crystal & method & remark & n-type barrier height [eV] \\
\hline
nitinol in contact with aluminum arsenide (110) & ML-r²SCAN with HSE06 band edges & this method failed a lab check & 0.7 \\
vanadium monoboride in contact with β-Ga$_{2}$O$_{3}$($\bar{2}$01) & ML-r²SCAN with HSE06 band edges & this method failed a lab check & -0.2 \\
Zr3In on ZnO(0001) & ML-r²SCAN with HSE06 band edges & this method failed a lab check & -0.3 \\
Ta$_{5}$B$_{6}$ in contact with silicon(110) & ML-r²SCAN with HSE06 band edges & this method failed a lab check & 0.5 \\
TaRu on InAlP2(001) & ML-r²SCAN with HSE06 band edges & this method failed a lab check & 1.1 \\
V3Ge on GaAs(001) & ML-r²SCAN with HSE06 band edges & this method failed a lab check & 0.7 \\
CuAl in contact with silicon(111) & ML-r²SCAN with HSE06 band edges & this method failed a lab check & 0.6 \\
Er5Si3 on GaN(000-1) & ML-r²SCAN with HSE06 band edges & this method failed a lab check; 4f levels left out & 0.5 \\
Nb3Se4 on AlN(0001) & ML-r²SCAN with HSE06 band edges & this method failed a lab check & 1.8 \\
ScNi on Ge(001) & ML-r²SCAN with HSE06 band edges & this method failed a lab check & 0.3 \\
PtGa$_{2}$ in contact with zinc oxide (0001) & ML-r²SCAN with HSE06 band edges & this method failed a lab check & -0.1 \\
yttrium diboride in contact with SiGe(100) & ML-r²SCAN with HSE06 band edges & this method failed a lab check & 0.5 \\